A fitted model's guesses for real and hypothetical materials

ML-DFT-r2SCAN run on Rh5Sc6 [Immm] finished: mean imaginary part of the interband dielectric function from 800 to 2500 nm = 42.3
ML-DFT-r2SCAN run on BaZn6Ag10Au15 [P4/mmm] finished: mean imaginary part of the interband dielectric function from 800 to 2500 nm = 47.0
ML-DFT-r2SCAN run on La2Mg4NiGa [Amm2] finished: mean imaginary part of the interband dielectric function from 800 to 2500 nm = 37.1
ML-r2SCAN+rVV10 run on Ba2Au2Bi [Immm] finished: mean imaginary part of the interband dielectric function from 800 to 2500 nm = 10.8
ML-DFT-r2SCAN run on Ca5Al7Ga8Rh3 [R3m] finished: mean imaginary part of the interband dielectric function from 800 to 2500 nm = 36.2
ML-r2SCAN+rVV10 run on La12P3C2SeS6 [P4] finished: mean imaginary part of the interband dielectric function from 800 to 2500 nm = 4.4
ML-DFT-r2SCAN run on SrCu2Zn [R3m] finished: mean imaginary part of the interband dielectric function from 800 to 2500 nm = 21.4
ML-DFT-r2SCAN run on La3HfCrCuSn4 [P3m1] finished: mean imaginary part of the interband dielectric function from 800 to 2500 nm = 20.1
ML-DFT-r2SCAN run on Ca4RhZn [C2/c] finished: mean imaginary part of the interband dielectric function from 800 to 2500 nm = 36.5
ML-DFT-r2SCAN run on Pt4P3 [Pnma] finished: mean imaginary part of the interband dielectric function from 800 to 2500 nm = 37.4
ML-DFT-r2SCAN run on Hf2PaGaNi3Pt12 [Cm] finished: mean imaginary part of the interband dielectric function from 800 to 2500 nm = 49.5
ML-DFT-r2SCAN run on SrNiPt2 [R-3m] finished: mean imaginary part of the interband dielectric function from 800 to 2500 nm = 42.6
ML-DFT-r2SCAN run on TaPd6Cu5 [Cmmm] finished: mean imaginary part of the interband dielectric function from 800 to 2500 nm = 36.8
ML-DFT-r2SCAN run on BaCuSi [P63/mmc] finished: mean imaginary part of the interband dielectric function from 800 to 2500 nm = 17.9
ML-DFT-r2SCAN run on Al4NbAu3 [P4/mmm] finished: mean imaginary part of the interband dielectric function from 800 to 2500 nm = 38.0
ML-DFT-r2SCAN run on Rh2P (dirhodium phosphide) [P-62m] finished: mean imaginary part of the interband dielectric function from 800 to 2500 nm = 31.2
ML-DFT-r2SCAN run on Ti4Nb7MoC12 [P4mm] finished: mean imaginary part of the interband dielectric function from 800 to 2500 nm = 24.2
ML-DFT-r2SCAN run on Mg2In8Sn [C2/m] finished: mean imaginary part of the interband dielectric function from 800 to 2500 nm = 89.1
ML-DFT-r2SCAN run on NiIr2Au [R-3m] finished: mean imaginary part of the interband dielectric function from 800 to 2500 nm = 76.3
ML-DFT-r2SCAN run on Ta2Nb2GaC2 [R-3m] finished: mean imaginary part of the interband dielectric function from 800 to 2500 nm = 33.2
ML-DFT-r2SCAN run on Pu3VCoIrPt10 [Pmmm] finished: mean imaginary part of the interband dielectric function from 800 to 2500 nm = 50.9
ML-DFT-r2SCAN run on La2Zn3Li5 [Ibam] finished: mean imaginary part of the interband dielectric function from 800 to 2500 nm = 41.7
ML-DFT-r2SCAN run on Mg2Pt3Si [R-3m] finished: mean imaginary part of the interband dielectric function from 800 to 2500 nm = 40.5
ML-DFT-r2SCAN run on RbHf7N8 [P-6m2] finished: mean imaginary part of the interband dielectric function from 800 to 2500 nm = 21.7
ML-DFT-r2SCAN run on TiCu4CoSn2 [P4/mmm] finished: mean imaginary part of the interband dielectric function from 800 to 2500 nm = 32.3
ML-DFT-r2SCAN run on SrCaAl2Ge2 [P-3m1] finished: mean imaginary part of the interband dielectric function from 800 to 2500 nm = 9.7
ML-DFT-r2SCAN run on AgSbMo2O6 [Cmmm] finished: mean imaginary part of the interband dielectric function from 800 to 2500 nm = 8.7
ML-DFT-r2SCAN run on LaY2Hf4Co2 [P6/mmm] finished: mean imaginary part of the interband dielectric function from 800 to 2500 nm = 40.1
ML-DFT-r2SCAN run on NaAg4Cu3F12 [Pmc21] finished: mean imaginary part of the interband dielectric function from 800 to 2500 nm = 1.4
ML-r2SCAN+rVV10 run on Mg5SnBi4 [I4/m] finished: mean imaginary part of the interband dielectric function from 800 to 2500 nm = 11.4
ML-DFT-r2SCAN run on Nb2Zn2Cu3 [C2/m] finished: mean imaginary part of the interband dielectric function from 800 to 2500 nm = 41.8
ML-DFT-r2SCAN run on CrZnAl2 [P4/mmm] finished: mean imaginary part of the interband dielectric function from 800 to 2500 nm = 21.4